Crystal & Functional & φ$_{Bn}$ [eV] \\
\hline
Bi(0001) on Li2O(111) (antifluorite structure) & ML-r2SCAN+rVV10 with HSE06 band edges & 5.28 \\
Ag(001) in contact with Ga$_2$O$_3$(100) (β-gallia type) & ML-r2SCAN+rVV10 with HSE06 band edges & 0.35 \\
Cd(0001) in contact with BaO-terminated cubic perovskite-structured BaTiO$_3$(001) & ML-r2SCAN+rVV10 with HSE06 band edges & 1.35 \\
Pb(111) in contact with orthorhombic perovskite-structured LaGaO$_3$(120) & ML-r2SCAN+rVV10 with HSE06 band edges & 2.10 \\